Estimates, from a fitted model

Columns: ML-estimated atomic volume Ω [Å³ per atom]; ML-estimated bulk modulus [GPa]; ML-estimated polycrystalline Young's modulus [GPa]; ML-estimated Debye temperature [K]
Si(Zn2S3)2: 19.83 60 80 331
CoFSe<sub>3</sub>Te: 21.5 37.2 56 220
Ge2As2S5: 24.3 16.2 28.6 207
BiRuAsO: 18.55 91 93 204
Lu2S0.05Fe0.95B6: 9.91 200 388 647
HfMnO<sub>3</sub>: 11.98 170 193 441
SnH<sub>8</sub>C<sub>5</sub>SNF<sub>3</sub>: 11.41 12.0 13.6 227
Ba<sub>3</sub>MnO<sub>8</sub>Te<sub>2</sub>: 16.81 67 81 281
Y<sub>0.75</sub>La<sub>0.25</sub>: 33.8 37.5 52 201
OSr<sub>3</sub>: 42.0 17.8 16.9 158
As<sub>3</sub>K<sub>5</sub>Si: 31.1 19.7 23.5 196
CePbI: 34.1 33.5 41.9 139
Cs<sub>2</sub>H<sub>5</sub>C<sub>6</sub>SBrO<sub>5</sub>: 15.03 13.4 16.2 195
InBe5P: 11.74 93 186 596
As<sub>2</sub>C<sub>2</sub>Mn<sub>2</sub>O<sub>12</sub>Pd: 12.83 61 64 341
La<sub>5</sub>O<sub>2</sub>Si<sub>2</sub>: 23.8 78 90 259
BaGaHSn: 24.2 41.9 75 270
GdHg<sub>2</sub>: 23.7 64 72 168
Be<sub>6</sub>F<sub>23</sub>K<sub>3</sub>La<sub>4</sub>S<sub>2</sub>: 14.07 52 68 350
BaNa2SrP2O8: 13.31 70 92 427
Cd<sub>2</sub>CuO<sub>8</sub>Sb<sub>2</sub>: 12.51 132 134 387
monoclinic EuGe<sub>2</sub>LiO<sub>6</sub> (C2/c, No. 15): 12.44 96 118 402
AlCuF6H2NaO: 10.59 53 77 447
tetragonal C<sub>3</sub>MoN<sub>3</sub>Na<sub>2</sub>O (I4<sub>1</sub>/amd, No. 141): 15.54 25.1 34.9 269
Br<sub>4</sub>LuRb<sub>2</sub>: 37.5 15.6 19.2 131
H<sub>4</sub>K<sub>5</sub>NO<sub>17</sub>Sn<sub>5</sub>Zn<sub>4</sub>: 13.97 68 77 343
DyPSe₄: 26.3 35.7 41.6 195
Ge<sub>6</sub>Ni<sub>6</sub>Tb: 13.94 146 189 394
Ge<sub>5</sub>O<sub>12</sub>Tl<sub>4</sub>: 16.65 43.4 57 251
ScFe2MoSe6: 21.1 46.2 63 227
S<sub>2</sub>SiV: 15.94 91 146 468
triclinic La<sub>5</sub>H<sub>12</sub>C<sub>3</sub>SO<sub>10</sub> (P-1, No. 2): 11.49 54 64 342